These calculated values have been blurred a little, so none is exact.

Within the approximate HSE06 approximation, the metastable trap depth Ec − Et (+/0) for carbon on the oxygen site in A-type lanthanum(III) oxide takes the value 1.73 eV.
Question: For Fm-3m PbTe(110) on P31c Si3N4(10-10), what is the conduction band offset (PbTe relative to Si3N4) in approximate r2SCAN+rVV10 with HSE06 band edges? Answer: about -3.83 eV.
The approximate dielectric-dependent hybrid + SOC conduction band offset (β-Al1.25Ga0.75O3 relative to β-Al0.5Ga1.5O3) for the β-(AlxGa1−x)2O3 (x = 0.25)/β-(AlxGa1−x)2O3 (x = 0.625) heterojunction, strained to β-Al0.5Ga1.5O3 (010) is 0.9 eV.
Q: What is the approximate HSE06 complex binding energy (energy cost of separating the pair) for neutral pair from neutral constituents for hafnium on the indium site adjacent to hafnium on the indium site in bixbyite indium sesquioxide? A: 0.10 eV.
Property: energy barrier for three-dimensional migration; system: tantalum interstitial migration in bixbyite yttrium(III) oxide (charge state +5) (remark: r2SCAN's barrier changed by -0.42 eV from the smaller supercell to the larger, so it may not be converged in the cell's size; In r2SCAN a form with the displaced host atom further from the guest, or the host further rearranged, lies up to 0.8 eV below the lowest compact form); approximate HSE06 value: about 2.11 eV.
For a substitutional nitrogen impurity in α-germanium, approximate HSE06 gives the trap depth Ec − Et (+/0) as 0.56 eV.
System: Ge on (110) Si with Zn substitution for either Ge or Si at the interface (incorporated dose: 1.59x10^14 at/cm2); functional: approximate r²SCAN; solute segregation energy ΔE_seg referenced to a bulk-like site in Si: -0.84 eV.
In the approximate HSE06 description of a substitutional phosphorus impurity adjacent to a substitutional phosphorus impurity in germanium-I, the complex binding energy (energy cost of separating the pair) for EF at midgap is about -0.55 eV.
The value we adopt for the approximate r2SCAN+rVV10 with HSE06 band edges conduction band offset (Te relative to Ba2In2O5) of P3121 Te(10-10) on Ima2 Ba2In2O5(100) is about 0.44 eV.
Checked the approximate HSE06 ΔE_seg (GaN bulk → interface) for interstitial H at the AlN/GaN(0001) interface (incorporated dose: 2.85x10^14 at/cm2) and got -0.11 eV.
Method: approximate HSE06 + SOC; property: conduction band offset (Hg0.375Zn0.625Se relative to MgSe); structure: the MgSe/HgxZn1−xSe (x = 0.375) heterojunction, strained to InP (001); value: about -1.5 eV.
System: N on O's site next to a vacancy of O in cubic Y2O3 (Ia-3); functional: approximate HSE06; trap level Et − Ev (2+/+): about 1.5 eV.
The hole barrier height obtained with approximate r2SCAN with HSE06 band edges for ReO3 on α-Ga2O3(0001) (remark: this method failed its lab check) is about 2.53 eV.
